Values estimated by a neural network (not first-principles results).

Formula & Theory & Interface energy per unit area [J/m^2] \\
\hline
Tl/ZnS(001) Schottky contact & ML-r²SCAN & 0.44 \\
NiSb on CdZnTe2(110) & ML-r²SCAN & 0.80 \\
Tm/c-BN(001) Schottky contact & ML-r²SCAN & 0.64 \\
NbIr/Ge(111) Schottky contact & ML-r²SCAN & 0.70 \\
MoNi3/InAs(100) Schottky contact & ML-r²SCAN & 0.83 \\
RhGa/GaN(0001) Schottky contact & ML-r²SCAN & 1.78 \\
YPd3/InGaAs2(001) Schottky contact & ML-r²SCAN & 0.29 \\
NbCr2 on SiGe(001) & ML-r²SCAN & 0.55 \\
ScIr on GaN(0001) & ML-r²SCAN & 1.30 \\
VP/F-terminated diamond(111) Schottky contact & ML-r²SCAN & -3.79 \\
Hf5Sn3/In2AsP(001) Schottky contact & ML-r²SCAN & -0.27 \\
AuGa2/AlSb(001) Schottky contact & ML-r²SCAN & 0.47 \\